Predictions of a model fitted to DFT for real and hypothetical materials (not simulated directly).

compound & symmetry & theory & remark & result \\
\hline
ZrIr$_3$/GaP(110) Schottky contact & - & ML-r²SCAN & - & specific interfacial energy 0.38 J/m² \\
BeZnSi2P4 & I-42m & ML-r2SCAN and r2SCAN+rVV10 & - & high-frequency dielectric constant ε$_∞$ 9.2 \\
(0001) silver phosphide surface & R$\bar{3}$ & ML-r²SCAN & - & DFT-r2SCAN H$_2$O adsorption energy -0.28 eV \\
Al$_3$Sc(111) on top of Ta$_2$O$_5$(111) (B-type pentoxide type) & - & ML-r2SCAN+rVV10 & this method failed a lab check & W$_{sep}$ 1.22 J/m² \\
Ca4Ag8Te3SeS4 & I4cm & ML-r2SCAN+rVV10 & - & effective mass of electrons 0.229 mₑ \\
Al$_3$Ni$_4$Li & Im$\bar{3}$m & ML-r²SCAN & - & bulk modulus B 156 GPa \\
Y$_6$Al$_4$Si$_3$Ni$_3$ & Pmmm & ML-r²SCAN & - & predicted energy band gap 0.00 eV \\
amorphous Sn0.8Si0.2O2 on InGaAs2 & - & ML-r2SCAN with hybrid band edges & a learned potential made the glass; this method failed a lab check & conduction band offset (CBO, Sn$_{0.8}$Si$_{0.2}$O$_2$ relative to InGaAs$_2$) 0.06 eV \\